melt-quenched amorphous 68.4SiO2–15.8Y2O3–15.8Ta2O5 (mol%) | an ML model of a learned potential | ρ: 4.27 g/cm3